Calculated results with some random noise added

formula; space group; case; method; remark; result
GaAs; -; tin–copper defect pair (SnGa–CuGa); approximate DFT-HSE06; -; binding energy (positive if they attract) (Cu_Ga(-1) + Sn_Ga(+1) → Cu_Ga–Sn_Ga(0)) 0.05 eV
cubic ZnS; -; hydrogen–vacancy defect pair (Hᵢ–V_{S}); approximate DFT-HSE06; -; binding energy (positive if they attract) (v_S(+2) + H_i(+1) → v_S–H_i(+3)) -0.71 eV
MgO; -; sodium–boron defect pair (NaMg–BMg); approximate DFT-HSE06; -; binding energy (positive if they attract) (B_Mg(-1) + Na_Mg(-1) → B_Mg–Na_Mg(-2)) 0.23 eV
cubic diamond (C); -; oxygen–arsenic defect pair (OC–AsC); approximate DFT-HSE06; As_C–O_C(0) has rearranged away from the named sites; binding energy (positive if they attract) (between neutral defects) 4.52 eV
GaN; -; magnesium–calcium defect pair (MgGa–CaGa); approximate DFT-HSE06; -; binding energy (positive if they attract) (Ca_Ga(-1) + Mg_Ga(-1) → Ca_Ga–Mg_Ga(-2)) -0.7 eV
alpha-SnO; P4/nmm; vacancy–fluorine defect pair (VO–FO); approximate DFT-HSE06; -; binding energy (positive if they attract) (F_O(+1) + v_O(0) → F_O–v_O(+1)) 0.18 eV
monoclinic Ga₂O₃; -; lithium–calcium defect pair (LiGa–CaGa); approximate DFT-HSE06; -; binding energy (positive if they attract) (between neutral defects) 1.98 eV
α-Al₂O₃; R3̄c; oxygen divacancy (VO–VO); approximate DFT-HSE06; -; binding energy (positive if they attract) (between neutral defects) 0.39 eV
rutile GeO₂; -; arsenic–aluminum defect pair (AsGe–AlGe); approximate DFT-HSE06; -; binding energy (positive if they attract) (Al_Ge(-1) + As_Ge(+1) → Al_Ge–As_Ge(0)) 0.49 eV
zinc-blende SiGe; F-43m; Ga on Si's site next to Sn on Ge's site, an ordered alloy; approximate DFT-HSE06; Sn_Ge(0) can rearrange into a lower defect; binding energy (positive if they attract) (Fermi level at the valence band's top) -0.22 eV
4H-SiC; P63mc; Sc on Si's site next to Si on C's site; approximate DFT-HSE06; -; binding energy (positive if they attract) (Fermi level at the conduction band's bottom) 0.33 eV
c-In₂O₃; -; germanium–carbon defect pair (GeIn–CO); approximate DFT-HSE06; "the host may rearrange around C_O–Ge_In(+5); C_O–Ge_In(+5) may not be converged; the host may rearrange around C_O(+4)"; binding energy (positive if they attract) (C_O(+4) + Ge_In(+1) → C_O–Ge_In(+5)) -0.46 eV
diamond cubic Si; Fd-3m; Au on Si's site next to S on Si's site; approximate DFT-HSE06; -; binding energy (positive if they attract) (Fermi level at the valence band's top) 1.08 eV
AlN; -; calcium–calcium defect pair (CaAl–CaAl); approximate DFT-HSE06; -; binding energy (positive if they attract) (Ca_Al(0) + Ca_Al(+1) → Ca_Al–Ca_Al(+1)) 0.43 eV
baddeleyite-type HfO₂; -; vacancy–silicon defect pair (VHf–SiHf); approximate DFT-HSE06; Si_Hf–v_Hf can rearrange into a lower defect; binding energy (positive if they attract) (Si_Hf(0) + v_Hf(-3) → Si_Hf–v_Hf(-3)) 2.05 eV
ZnO; -; silicon–copper defect pair (SiZn–CuZn); approximate DFT-HSE06; -; binding energy (positive if they attract) (Cu_Zn(0) + Si_Zn(+2) + e⁻ → Cu_Zn–Si_Zn(+1)) 0.9 eV
cassiterite (SnO₂); -; fluorine–aluminum defect pair (FO–AlSn); approximate DFT-HSE06; -; binding energy (positive if they attract) (between neutral defects) 2.28 eV
hafnon (HfSiO₄); -; fluorine–aluminum defect pair (FO–AlSi); approximate DFT-HSE06; "Al_Si–F_O(-2) has rearranged away from the named sites; the host may rearrange around Al_Si–F_O(-2); the host may rearrange around F_O(-1)"; binding energy (positive if they attract) (Al_Si(-1) + F_O(-1) → Al_Si–F_O(-2)) -0.51 eV
InGaZnO₄; P2/m; vacancy–lithium defect pair (VIn–LiZn), modeled as an ordered alloy; approximate DFT-HSE06; "Li_Zn–v_In(0) can rearrange into a lower defect; the host may rearrange around Li_Zn–v_In(0); Li_Zn–v_In can rearrange into a lower defect; the host may rearrange around v_In(0)"; binding energy (positive if they attract) (Li_Zn(0) + v_In(0) → Li_Zn–v_In(0)) 0.74 eV
HfZrO₄; Pc; yttrium–fluorine defect pair (YZr–FO), modeled as an ordered alloy; approximate DFT-HSE06; -; binding energy (positive if they attract) (Fermi level at the conduction band's bottom) 0.14 eV
CdTe; -; vacancy–phosphorus defect pair (VCd–PTe); approximate DFT-HSE06; "the host may rearrange around P_Te–v_Cd(+1); P_Te–v_Cd can rearrange into a lower defect; the host may rearrange around P_Te(+1)"; binding energy (positive if they attract) (P_Te(+1) + v_Cd(0) → P_Te–v_Cd(+1)) 1.13 eV
alpha-quartz SiO₂; -; fluorine–zirconium defect pair (Fᵢ–Zr_{Si}); approximate DFT-HSE06; "Zr_Si–F_i can rearrange into a lower defect; F_i can rearrange into a lower defect"; binding energy (positive if they attract) (Fermi level at mid-gap) 0.92 eV
InP; -; tin–nitrogen defect pair (SnIn–NP); approximate DFT-HSE06; -; binding energy (positive if they attract) (N_P(0) + Sn_In(+1) → N_P–Sn_In(+1)) 0 eV
Cu₂O; Pn3̄m; hydrogen–zinc defect pair (Hᵢ–Zn_{Cu}); approximate DFT-HSE06; -; binding energy (positive if they attract) (Zn_Cu(+1) + H_i(+1) → Zn_Cu–H_i(+2)) -0.34 eV
diamond-cubic Ge; Fd-3m; P on Ge's site next to a vacancy of Ge; approximate DFT-HSE06; -; binding energy (positive if they attract) (Fermi level at the conduction band's bottom) 1.22 eV
CaF₂; Fm3̄m; hydrogen–fluorine defect pair (Hᵢ–Fᵢ); approximate DFT-HSE06; -; binding energy (positive if they attract) (between neutral defects) 6.28 eV
beta-Si₃N₄; P6₃/m; titanium–carbon defect pair (TiSi–CN); approximate DFT-HSE06; -; binding energy (positive if they attract) (C_N(0) + Ti_Si(0) → C_N–Ti_Si(0)) -0.39 eV
cubic Y₂O₃; Ia3̄; yttrium–oxygen divacancy (VY–VO); approximate DFT-HSE06; "the host may rearrange around v_O–v_Y(+3); the host may rearrange around v_Y(+1)"; binding energy (positive if they attract) (v_O(+2) + v_Y(+1) → v_O–v_Y(+3)) 0.64 eV
CuAu-I ordered InGaAs2; P-4m2; C on As's site next to Te on As's site, an ordered alloy; approximate DFT-HSE06; -; binding energy (positive if they attract) (C_As(-1) + Te_As(+1) → C_As–Te_As(0)) 0.17 eV